Estimates for ideal, clean interfaces

According to ML-estimated r2SCAN+rVV10, tetragonal Dy2O2Te(102) covered by cubic TmMg(100) (remark: this method failed a lab check: work of separation) has a separation work of 2 J/m^2. According to ML-estimated r2SCAN+rVV10, tetragonal LaOF(101) covered by hexagonal Tm(10-10) (remark: this method failed a lab check: work of separation) has a separation work of 1.6 J/m^2. According to ML-estimated r2SCAN+rVV10, AlB2-type YSi2(10-10) covered by monoclinic Ni3Sn4(100) has a separation work of 2.6 J/m^2. According to ML-estimated r2SCAN+rVV10, cubic LaS(100) covered by hexagonal NbN(10-12) has a separation work of 2.7 J/m^2. According to ML-estimated r2SCAN+rVV10, tetragonal ZnCN2(100) covered by tetragonal MnO2(100) has a separation work of 1 J/m^2. According to ML-estimated r2SCAN+rVV10, L10 NbIr(110) covered by L12 ScRh3(111) has a separation work of 4.9 J/m^2. According to ML-estimated r2SCAN+rVV10, orthorhombic BeSiN2(100) covered by hexagonal NbB2(10-11) (remark: this method failed a lab check: work of separation) has a separation work of 2.2 J/m^2. According to ML-estimated r2SCAN+rVV10, tetragonal BaTiO3(110) covered by rhombohedral NaErS2(10-14) has a separation work of 0.8 J/m^2. At the ML-estimated r2SCAN+rVV10 level, Pm-3m LaZn(110) on Cmcm VB(010) shows a separation work of 3.3 J/m^2. At the ML-estimated r2SCAN+rVV10 level, rhombohedral SrCN2(01-12) covered by cubic Laves phase HfMo2(110) (remark: this method failed a lab check: work of separation) shows a separation work of 1.4 J/m^2. According to ML-estimated r2SCAN+rVV10, trigonal SrGeTeO6(11-20) covered by orthorhombic Ru4Si3(010) (remark: this method failed a lab check: work of separation) has a separation work of 2.2 J/m^2. At the ML-estimated r2SCAN+rVV10 level, tetragonal ZnGa2S4(100) covered by α-Ti3AlC2(0001) (remark: this method failed a lab check: work of separation) shows a separation work of 2.7 J/m^2.